Approximate values: calculated results with some random noise added.

Method: approximate r2SCAN; property: three-dimensional diffusion barrier (upper limit); structure: interstitial Au diffusion in hexagonal lanthana (charge state +1); value: about 1.5 eV.
Property: work per unit area to separate the interface without relaxation; system: Pb3Nb on an a-Al2O3 substrate (remark: a learned potential made the glass); approximate r2SCAN value: about 0.67 J/m^2.
System: the vacancy-Zn pair (V(Al)–Zn(Al)) in aluminum nitride (remark: Zn_Al–v_Al can rearrange into a lower defect; v_Al can rearrange into a lower defect); functional: approximate HSE06; pair binding energy ((Zn(Al)-V(Al))× from Zn(Al)′ + V(Al)•, energy cost of separating the pair): 0.41 eV.
Estimated metastable transition level ε(0/1−) measured from the VBM for Cd vacancy in zinc-blende CdTe (F-43m) (approximate HSE06): about 1.03 eV.
As for SnF4(001)/Ag2SiS3(001), the barrier height for electrons going from Ag2SiS3 to SnF4 with approximate r2SCAN+rVV10 with HSE06 band edges comes out at about -1.69 eV.
Evaluating the relative energy E_rel on a lattice site in the 1st atomic plane of Si (main interface site taken as zero) for S replacing Ge or Si at the interface between Si0.5Ge0.5 and the Si(110) substrate (1.19×10¹⁴ cm⁻²) (remark: the alloy is an ordered stand-in) with approximate r2SCAN gives about 0.08 eV.
For the Ni-In pair (Ni(i)–In(Si)) in silicon, the approximate r2SCAN transition level ε(0/1−) measured from the VBM is 0.07 eV.
The table lists the approximate HSE06 with spin–orbit coupling barrier height for holes going from Cd0.4375Mg0.5625S0.4375Se0.5625 to In0.6875Ga0.3125As for a Cd0.4375Mg0.5625S0.4375Se0.5625/InGaAs (In content 68.75%) heterostructure, (110) orientation, at the in-plane lattice constant of Cd0.125Mg0.875Se as about -1.3 eV.
With approximate HSE06, the pair binding energy (Fermi level at the conduction band minimum, energy cost of separating the pair) for the Zr-Zn pair (Zr(Al)–Zn(Al)) in aluminum nitride is -0.2 eV.
Using approximate HSE06, we find that the transition level ε(1−/2−) measured from the VBM for the Na-Na pair (Na(Mg)–Na(Mg)) in magnesia is about 0.47 eV.
Turning to B in place of Al or Ga at the interface of AlN on GaN(0001) (2.85×10¹⁴ per cm²), the approximate r2SCAN interface segregation energy with respect to a bulk-like site in GaN amounts to about 0.0 eV.
Turning to the vacancy-N pair (V(O)–N(O)) in hexagonal lanthana (remark: a level of N_O–v_O may be missing), the approximate PBE0 pair binding energy ((N(O)-V(O))•• from N(O)× + V(O)••, energy cost of separating the pair) amounts to -0.2 eV.
